Surrogate-model predictions

Formula & Method & Remark & Work of separation [J m-2] \\
\hline
cubic Ir(110) grown on orthorhombic PbBr2(001) & ML-r²SCAN+rVV10 & this method failed a lab check: work of separation & 1.28 \\
Pm-3m YPd3(111) on R-3m Bi2Te3(0001) & ML-r²SCAN+rVV10 & this method failed a lab check: work of separation & 1.32 \\
Ag(001) bonded to Si-terminated RuSi(111) & ML-r²SCAN+rVV10 & this method has passed no lab check, and failed one on pairs that react & 2.33 \\
tetragonal HfH2(101) grown on tetragonal Bi2O2Se(112) & ML-r²SCAN+rVV10 & this method failed a lab check: work of separation & 1.34 \\